Estimates from a network trained on simulations for materials that may not exist

We ran ML-r2SCAN meta-GGA on Ca4SnGe3As4Ir8 in P3m1, No. 156 and found that its interband ε2 (2 eV) is 16.5.